nonacobalt octasulfide (Co₉S₈) (Fmmm) was studied in ML-HSE06, where its predicted band gap equals 0.00 eV.
The (001) facet of Zr-Pt-Ag compound Zr₄Pt₁₃Ag₃ (C2/m) was studied in ML-RPBE, where its adsorption energy of H by RPBE equals -0.19 eV.
Within ML-HSE06, TiKIO₆ (P312) is found to have an electronic permittivity of 3.15.
the NaTaO₃/K₀.₅Ag₀.₅TaO₃ interface, (001) orientation, at the in-plane lattice constant of BaZr₀.₇₅Sn₀.₂₅O₃ was studied in an ML model of a dielectric-dependent hybrid with spin–orbit coupling (remark: this method failed a lab check), where its electron barrier from the first layer into the second equals -0.15 eV.
The (100) facet of Pd-Au-Sn compound Pd₂AuSn (P4/mmm) was studied in ML-r2SCAN, where its work function equals 4.59 eV.
Within ML-r2SCAN+rVV10, amorphous Ge53Se22Te25 (remark: a learned potential made the glass) is found to have a density of 5.20 g/cm³.
O vacancy in Cu3ZnO4 (Pmmm) was studied in ML-DD-RSH-CAM (remark: further charges may be stable), where its transition level above valence band (+1/0) equals 1.68 eV.
Within ML-r2SCAN, the (111) facet of Cr-Al compound Cr₅Al₆ (Immm) is found to have a work function of 4.21 eV.
LaSn₃/β-Ga₂O₃ (2̄01) was studied in ML-r2SCAN, where its interface energy equals -1.40 J/m².
Within ML-r2SCAN, a Va_Ni⁰ center in lithium nickel carbide Li₂Ni₂C (P4/mmm) (under nickel-rich conditions) is found to have a formation energy of 1.41 eV.
Within ML-r2SCAN, amorphous lutetium-germanium-antimony-sulfur (4 at.% Lu, 41 at.% Ge, 17 at.% Sb and 38 at.% S) (remark: a learned potential made the glass) is found to have a static dielectric constant of 22.2.
A Va_O⁰ center in Ca₃B₄Te₃O₁₅ (R3) (under oxygen-rich conditions) was studied in ML-r2SCAN, where its formation energy equals 3.49 eV.
Ta6Ti6FeNi (R3) was studied in ML-r2SCAN, where its plasma frequency equals 2.42 eV.
Within ML-r2SCAN with HSE06's shift, amorphous Ta-Al-Ti-O (cation ratio Ta:Al:Ti = 53:36:11) (remark: a learned potential made the glass; this method failed a lab check) is found to have a predicted Tauc gap of 4.52 eV.
Within ML-HSE06, Ga2AlCrS6 (C2/c) is found to have a formation energy of -0.96 eV/atom.
MgCN2 (R-3m) was studied in ML-r2SCAN, where its mean linear thermal expansion at 300 K equals 11.0 ppm/K.
monoclinic As₂S₃ (010) with a cubic AlAs (110) overlayer was studied in ML-r2SCAN+rVV10 with HSE06 band edges, where its valence offset (film less substrate) equals 0.88 eV.
Within ML-r2SCAN+rVV10, the (100) surface of Ba2SiGeAs4 (Pnma) is found to have an ionization energy of 3.87 eV.
Within ML-r2SCAN+rVV10, the rubidium lanthanum tin sulfide RbLaSnS₄ (Pnma) is found to have a mean electron effective mass of 0.90 m_e.
Within ML-HSE06 with spin–orbit coupling, In0.3125Ga0.6875P/Al0.4375Ga0.5625As on GaAs(001) (remark: this method failed a lab check) is found to have a hole barrier from the first layer into the second of -0.16 eV.
Within an ML model of the study of adsorption in HSE06 (starting from r2SCAN's structures), the (10-2) surface of BaSc2HfO6 (C2/c) is found to have an adsorption energy of F by HSE06 of 0.72 eV.
PtGeS₄ (C2/m) was studied in ML-r2SCAN and r2SCAN+rVV10, where its static dielectric constant equals 13.6.
Within ML-r2SCAN+rVV10, bilayer AuS (remark: this method failed a lab check) is found to have a work of separation of 0.377 J/m².
Within ML-r2SCAN with HSE06 band edges, Zr2Pd on 3C-SiC(001) (remark: this method failed a lab check) is found to have an electron barrier of 0.29 eV.